Estimated by a model fitted to DFT

Crystal & Space group & System & Theory & Remark & Result \\
\hline
4H-SiC & - & phosphorus–zinc complex ($\mathrm{P_{C}}$–$\mathrm{Zn_{C}}$) & ML-estimated HSE06 hybrid DFT & shallow levels aren't counted & transition level below conduction band (0/-1) 1.68 eV \\
monoclinic HfO2 & P21/c & Lu on Hf's site next to interstitial C & ML-predicted HSE06 hybrid DFT & shallow levels aren't counted & transition level below conduction band (0/-1) 2.34 eV \\
rutile SnO2 & P42/mnm & P on O's site next to Te on O's site & ML-HSE06 hybrid DFT & shallow levels aren't counted & transition level below conduction band (+1/0) 0.46 eV \\
ZnTe & - & vacancy–lithium complex ($\mathrm{V_{Te}}$–$\mathrm{Li_{i}}$) & ML-estimated HSE06 hybrid DFT & shallow levels aren't counted & transition level below conduction band (+3/+1) 1.67 eV \\
AlN & - & lithium–tungsten complex ($\mathrm{Li_{Al}}$–$\mathrm{W_{Al}}$) & ML-HSE06 hybrid DFT & shallow levels aren't counted & transition level below conduction band (0/-1) 2.14 eV \\
GaP & - & magnesium–tungsten complex ($\mathrm{Mg_{Ga}}$–$\mathrm{W_{Ga}}$) & ML-HSE06 hybrid DFT & shallow levels aren't counted & transition level below conduction band (+1/0) 1.36 eV \\
GaSb & - & gallium–lutetium complex ($\mathrm{Ga_{Sb}}$–$\mathrm{Lu_{Ga}}$) & ML-estimated HSE06 hybrid DFT & shallow levels aren't counted & transition level below conduction band (0/-1) 0.58 eV \\
2H-WSe$_{2}$ & - & indium–sulfur complex ($\mathrm{In_{W}}$–$\mathrm{S_{Se}}$) & ML-predicted HSE06 hybrid DFT & shallow levels aren't counted & transition level below conduction band (-1/-2) 0.83 eV \\